Crystal; Symmetry; Theory; Cohesive energy E_c including the spin-orbit interaction [eV/atom]
hexagonal Ca₃SbSe₈S₄; P6̄m2, no. 187; ML-r2SCAN+rVV10; 3.50
tetragonal strontium cobalt nitride (Sr₂CoN); P4/mmm, no. 123; ML-r2SCAN+rVV10; 3.95
orthorhombic yttrium gallium germanide (YGa₂Ge₂); Cmcm, no. 63; ML-r²SCAN; 3.80
monoclinic Cu-Ir-Pt compound Cu₄Ir₅Pt₅; P2/m, no. 10; ML-r²SCAN; 5.29
tetragonal Au-Cu-Ga compound Au₄Cu₃Ga; P4/mmm, no. 123; ML-r²SCAN; 3.67
trigonal Zn₃Ag₂SiAs₄; P3̄m1, no. 164; ML-r2SCAN+rVV10; 2.86
orthorhombic Rb₂TeOF₄; Cmcm, no. 63; ML-r2SCAN+rVV10; 3.77
orthorhombic barium copper tin sulfide (BaCuSn₂S₄); Cmcm, no. 63; ML-r²SCAN; 3.88
hexagonal NaGeP; P6₃mc, no. 186; ML-r2SCAN+rVV10; 3.29
monoclinic Hf-Pd-Zn compound HfPdZn₁₁; C2/m, no. 12; ML-r²SCAN; 2.22
hexagonal Mg-Ni-Zn compound Mg₅NiZn₃; P6₃/mcm, no. 193; ML-r²SCAN; 2.08
hexagonal Pd-In-Bi compound PdIn₆Bi₂; P6̄2m, no. 189; ML-r2SCAN+rVV10; 2.69
monoclinic Ra₅GeI₅; C2/m, no. 12; ML-r2SCAN+rVV10; 3.21
orthorhombic Ag₃Sn₃BIr₇; Pmmn, no. 59; ML-r²SCAN; 4.96
triclinic Na₄Si₂Te₅; P1̄, no. 2; ML-r2SCAN+rVV10; 2.99
tetragonal Ni-Ru-Pt-Rh compound Ni₃Ru₅Pt₆Rh₄; P4/mmm, no. 123; ML-r²SCAN; 5.36
NbRhPt4; C2/m; ML-r²SCAN; 5.88
Ti4TaNi5Ga5; R3m; ML-r²SCAN; 4.74
monoclinic BiPb₆Se₂I₃; C2/m, no. 12; ML-r2SCAN+rVV10; 2.35
rhombohedral Al-Cu-Au compound AlCu₃Au₂; R32, no. 155; ML-r²SCAN; 3.92
monoclinic Sb₆As₃TeSe₂; C2/m, no. 12; ML-r²SCAN; 2.59
monoclinic zinc gold oxide (Zn₂Au₂O₃); P2/c, no. 13; ML-r²SCAN; 3.49
tetragonal Sr-Zr-Sn compound SrZr₄Sn₅; P4/mmm, no. 123; ML-r²SCAN; 4.44
triclinic La-Zr-Pd-Ga compound LaZrPd₄Ga₂; P1̄, no. 2; ML-r²SCAN; 4.74
ScPd2Zn3; P6/mmm; ML-r²SCAN; 3.34
monoclinic Dy-Pd-Ga compound Dy₂PdGa₃; Cm, no. 8; ML-r²SCAN; 4.26
orthorhombic calcium platinum sulfide (CaPtS₂); Cmcm, no. 63; ML-r2SCAN+rVV10; 4.76
ZnIBr; P3m1; ML-r2SCAN+rVV10; 2.18
SrOsAuP; P3; ML-r²SCAN; 4.77
hexagonal CaLaSi₃Pt₄; P6̄m2, no. 187; ML-r²SCAN; 5.55
CaYLiTe3; Pnma; ML-r2SCAN+rVV10; 4.09
HfZr2Te4Mn2; P3m1; ML-r2SCAN+rVV10; 4.54